# Estimates from a network trained on simulations for known or invented materials (not calculations)

With ML-r2SCAN, we obtain for the (100) surface of Sr3ZnO4 in P213 a VBM depth below vacuum of 3.6 eV.

With ML-r2SCAN, we obtain for the (10-10) facet of trigonal BPO4 (boron phosphate) in P3121, trigonal a VBM depth below vacuum of 9.3 eV.

Calculations on the (111) facet of monoclinic CaC2 (calcium carbide) in C2/m, monoclinic with ML-r²SCAN+rVV10 yield a VBM depth below vacuum of 5.3 eV.

Calculations on the (010) orthorhombic K3InP2 surface in Ibam, orthorhombic with ML-r²SCAN+rVV10 yield a VBM depth below vacuum of 2.3 eV.

Calculations on the (100) monoclinic LiY2SbO6 surface in P21/c, monoclinic with ML-r²SCAN+rVV10 yield a VBM depth below vacuum of 6.0 eV.

With ML-r²SCAN+U, we obtain for the (0001) trigonal CaZn2F6 surface in P-31m, trigonal a VBM depth below vacuum of 8.2 eV.

Calculations on the (100) orthorhombic CrOF surface in Pmmn, orthorhombic with ML-r²SCAN+U+rVV10 yield a VBM depth below vacuum of 6.8 eV.

With ML-r²SCAN+rVV10, we obtain for the (100) orthorhombic K2AgVSe4 surface in Fddd, orthorhombic a VBM depth below vacuum of 4.7 eV.